Rough figures, taken from calculations and perturbed at random

Task: estimate the approximate HSE06 result for S on O's site next to a vacancy of Hf in monoclinic HfO2 (P21/c) (remark: S_O–v_Hf(0) can rearrange into a lower defect; S_O–v_Hf can rearrange into a lower defect).
Answer: E(0/-2) - E_VBM 3.45 eV

Q: What does approximate HSE06 give for H_{i}–H_{i} in α-quartz silicon(IV) oxide (P3_221, no. 154) (remark: the host may rearrange around H_i–H_i(-2))?
A: The complex binding energy (positive if bound) for (H_{i}–H_{i})⁻² formed from H_{i}⁻¹ + H_{i}⁻¹ is -0.49 eV.

Q: What does approximate HSE06 give for N_{i}–N_{i} in gallium mononitride (GaN)?
A: The complex binding energy (positive if bound) for (N_{i}–N_{i})⁺² formed from N_{i}⁺¹ + N_{i}⁺¹ is 1.96 eV.

Task: estimate the approximate HSE06 result for Cl_{O}–Mg_{Al} in alpha-aluminium oxide (R-3c, no. 167).
Answer: complex binding energy (positive if bound) for (Cl_{O}–Mg_{Al})⁰ formed from Cl_{O}⁺¹ + Mg_{Al}⁻¹ 1.53 eV

Q: What does approximate HSE06 give for Sr_{Hf}–Y_{Zr} in hafnium zirconate (HfZrO4) (Pc, no. 7) (ordered arrangement of the alloy atoms) (remark: the host may rearrange around Sr_Hf–Y_Zr(0); the host may rearrange around Sr_Hf(+1))?
A: The complex binding energy (positive if bound) for (Sr_{Hf}–Y_{Zr})⁰ formed from Sr_{Hf}⁺¹ + Y_{Zr}⁻¹ is -0.23 eV.